Estimated by a model fitted to DFT

estimated r²SCAN+rVV10 gives NbAs2(10-1) [C2/m] grown on Mo2GaC(10-12) [P6_3/mmc] a work of separation of 2.04 J m-2. estimated r²SCAN+rVV10 predicts that P-3m1 MgBe2N2(10-11) on Cmc21 BaZnF4(010) has a work of separation of 0.83 J m-2. estimated r²SCAN+rVV10 gives In(001) [I4/mmm] grown on Os(10-10) [P6_3/mmc] a work of separation of 2.92 J m-2. estimated r²SCAN+rVV10 predicts that HfTe2(0001) [P-3m1] grown on LuPd(100) [Pm-3m] has a work of separation of 1.7 J m-2. estimated r²SCAN+rVV10 predicts that Cmcm TiSi2(021) on R-3m RbTmS2(0001) (remark: this method failed a lab check: work of separation) has a work of separation of 0.34 J m-2. estimated r²SCAN+rVV10 gives IrSi(011) [Pnma] grown on Y3Ge5(010) [Fdd2] a work of separation of 2.22 J m-2. estimated r²SCAN+rVV10 predicts that Ta2B(101) [I4/mcm] grown on LuPd(110) [Pm-3m] has a work of separation of 3.27 J m-2. estimated r²SCAN+rVV10 predicts that LaSe(100) [Fm-3m] grown on Mg3Sb2(10-11) [P-3m1] (remark: this method failed a lab check: work of separation) has a work of separation of 1 J m-2. estimated r²SCAN+rVV10 predicts that SmSF(001) [P4/nmm] grown on CuBr(110) [F-43m] has a work of separation of 0.63 J m-2. estimated r²SCAN+rVV10 predicts that BaAl2O4(10-10) [P6_322] grown on ZnGeO3(0001) [R-3] has a work of separation of 1.66 J m-2. estimated r²SCAN+rVV10 gives Pnma SrHfO3(001) on F-43m BeTe(100) a work of separation of 1.72 J m-2. estimated r²SCAN+rVV10 gives P4/mmm FePt(101) on P6/mmm LaZn5(0001) a work of separation of 3.58 J m-2. estimated r²SCAN+rVV10 gives V(110) [Im-3m] grown on Co2B(211) [I4/mcm] a work of separation of 5.91 J m-2. estimated r²SCAN+rVV10 predicts that Ba3V2O8(0001) [R-3m] grown on InF3(0001) [R-3c] has a work of separation of 0.52 J m-2. estimated r²SCAN+rVV10 predicts that CrB(111) [Cmcm] grown on Mn2Au(110) [I4/mmm] has a work of separation of 3.3 J m-2. estimated r²SCAN+rVV10 gives PtSi(100) [Pnma] grown on NiAs(10-10) [P6_3/mmc] a work of separation of 1.97 J m-2.